A fitted model's guesses.

ML-r2SCAN gives Hf6In3C3N4 [Cm] a ΔHf of -1.19 eV atom⁻¹. ML-r2SCAN gives ScMg4Pd5 [P4/mmm] a ΔHf of -0.75 eV atom⁻¹.